Predictions of a model fitted to DFT for real and hypothetical materials (not calculations)

Ta7PrO19 (P-6c2, No. 188) by ML-DFT (r2SCAN) => lattice contribution to the thermal conductivity at 300 K (directional average, single isotope per element, r2SCAN + BTE) 2.1 W/(m K)
ScAgSe2 (P3m1, No. 156), neutral V_Se, Se-rich by ML-DFT (r2SCAN) => E_f 2.0 eV
Nb2YSrO8 (I-4, No. 82) by ML-DFT (r2SCAN) => predicted band gap 0.0 eV
RuPS (P2_1/c, No. 14), Cl_S by ML-hybrid DFT (HSE06) (remark: further charges may be stable) => acceptor ionization energy (−1/0) 1.0 eV
Co2Ta2Ti3 (C2/m, No. 12) by ML-DFT (r2SCAN) => ΔHf -0.1 eV/atom
MoMgO4 (P-1, No. 2), Mg–Mo antisite pair, charge: 0 by ML-DFT (r2SCAN) => site-exchange energy for two neighboring atoms 5.0 eV
Zn4CoMn (C2/m, No. 12) by ML-r²SCAN+rVV10 => bulk modulus K 116 GPa
TaYO4 (P-4m2, No. 115), (101) surface plane by ML-r²SCAN+rVV10 => valence band maximum below the vacuum level 6.5 eV
Ga4MgAs4Te (R3m, No. 160), V_Mg by ML-DD-RSH-CAM (remark: further charges may be stable) => acceptor ionization energy (−1/0) 0.2 eV
RbCsSb2F12 (P6_3mc, No. 186) by ML-GW (G0W0@r²SCAN) => predicted band gap 10.4 eV
Ga(010)/LaOBr(001) by ML-r²SCAN+rVV10 (remark: this method failed a lab check) => work of separation 0.2 J/m²
FeIn on amorphous Al2O3 by ML-DFT (r2SCAN) (remark: a learned potential made the glass; this method failed a lab check) => effective work function (EWF) 4.1 eV
CoZn2F6 (R3, No. 146) by ML-hybrid DFT (HSE06) => predicted band gap 4.6 eV
NbInO4 (P2/c, No. 13), (22-1) surface plane by ML-DFT (r2SCAN) => valence band maximum below the vacuum level 7.3 eV
Mg2Si (Fm-3m, No. 225), Mg_i, defect formation energy minimized over growth conditions by ML-r²SCAN with HSE06 band edges (remark: further charges may be stable) => formation energy for EF in the middle of the band gap 0.9 eV
BeZrY2B5 (P-6m2, No. 187) by ML-DFT (r2SCAN) => resistivity ρ at 300 K 18 μΩ-cm